Approximate values from a learned model for possibly hypothetical materials (not calculations)

- AgSnSiP3 [Cm], Co_{Sn} center: ML-HSE06 (remark: further charges may be stable) E_c − ε(+1/0) 0.6 eV
- LiNbO3 [R-3], H_{i} center: ML-DD-RSH-CAM (remark: further charges may be stable) E_c − ε(+1/0) 1.8 eV
- RbCdCl3 [Pnma], Ag_{Cd} center: ML-r2SCAN+rVV10 with HSE06 band edges (remark: further charges may be stable) E_c − ε(+1/0) 4.5 eV
- Cd3Fe2Sb4Te3O13 [P-4m2], In on Cd's site: ML-r2SCAN with HSE06 band edges (remark: further charges may be stable) E_c − ε(+1/0) 0.2 eV
- InGa3N4 [P3m1], Sn on In's site: ML-HSE06 (remark: further charges may be stable) E_c − ε(+1/0) 0.0 eV
- ordered CuGaSe0.5S1.5 [C2], Ge_{Ga} center: ML-r2SCAN with HSE06 band edges (remark: further charges may be stable) E_c − ε(+1/0) 0.5 eV
- CdAl4As4Se [R3m], Ti_{Al} center: ML-r2SCAN with HSE06 band edges (remark: further charges may be stable) E_c − ε(+1/0) 1.5 eV
- AgAuO2 [P2_1/c], H_{i} center: ML-r2SCAN with HSE06 band edges (remark: further charges may be stable) E_c − ε(+1/0) 0.1 eV
- SrTeSe2 [Pm], H_{i} center: ML-DD-RSH-CAM (remark: further charges may be stable) E_c − ε(+1/0) 0.0 eV
- BaMnBiF [P4/nmm], V_{F} center: ML-DD-RSH-CAM (remark: further charges may be stable) E_c − ε(+1/0) 0.7 eV
- La3ScSb3S11 [C2/c], As_{S} center: ML-HSE06 (remark: further charges may be stable) E_c − ε(+1/0) 1.2 eV
- PdGeO4 [C2/m], Sb_{Ge} center: ML-r2SCAN+rVV10 with HSE06 band edges (remark: further charges may be stable) E_c − ε(+1/0) 0.7 eV